Approximate values from a learned model for known or invented materials (not first-principles results)

ML-r²SCAN predicts that Cr2HfTaOs4 (No. 123) has a predicted band gap of 0.00 eV.
ML-r2SCAN+rVV10 predicts that the neutral point defect V_{Ge} in ordered GeSe0.5S0.5 (No. 26) (germanium chemical potential at its upper limit) has a defect formation enthalpy ΔHf of 1.36 eV.
ML-HSE06+SOC gives the Al0.125Ga0.875N/In0.125Al0.1875Ga0.6875N heterojunction grown on In0.125Al0.875N(10−10) (remark: this method failed a lab check) a CBM of the second layer relative to the first layer of -0.30 eV.
ML-r2SCAN+U gives the (011) Rb2KPuO5 surface (No. 71) an ionization energy of 3.97 eV.
ML-r2SCAN+rVV10 predicts that the IrO2(110)–monolayer MoSSe (Se side down) interface has an unrelaxed work of separation W_sep of 0.49 J/m².
ML-RPBE predicts that the (110) surface of Y2Co5Cu5 (Pmmm) has a ΔE_H (RPBE) of -0.69 eV.
ML-GGA-PBEsol gives the (110) surface of Sc5AlInGaN4 (P2) a vacuum work function of 3.26 eV.
ML-r²SCAN gives the (111) Pt3Zn7 surface (No. 229) a vacuum work function of 4.37 eV.
ML-r2SCAN+rVV10 predicts that C18H16N2S2 (No. 14) (remark: without LO-TO splitting) has a maximum zone-center phonon frequency (no LO-TO splitting) of 3206 cm⁻¹.
ML-r2SCAN+rVV10 predicts that a CuPd(110)/Mo2C(101) (ζ-Fe2N type) stack (remark: this method failed a lab check) has a work of separation W_sep of 3.56 J/m².
ML-r2SCAN+rVV10 predicts that Ta5Nb3V2P5 (No. 5) has a shear modulus of elasticity of 117 GPa.
ML-r²SCAN gives a neutral Al vacancy in GaAl3P4 (C2) (Al-rich) a defect formation enthalpy ΔHf of 5.32 eV.
ML-r2SCAN+U predicts that Cs8Mo3O12(AsO4) (P-1) has a shear modulus of elasticity of 8.7 GPa.
ML-r²SCAN gives La3Ni2Si3 (Cmcm) (remark: without LO-TO splitting) a maximum zone-center phonon frequency (no LO-TO splitting) of 322 cm⁻¹.
ML-r2SCAN+rVV10 with HSE06 band edges gives CuSe2(010) [Pnnm]/Ba2TiSi2O8(100) [P4bm] (remark: this method failed a lab check) an n-SBH of 2.14 eV.
ML-HSE06+SOC gives the In0.625Al0.375As0.625Sb0.375/Al0.5625Ga0.4375Sb heterojunction grown on InP(001) (remark: this method failed a lab check) a CBM of the second layer relative to the first layer of 0.40 eV.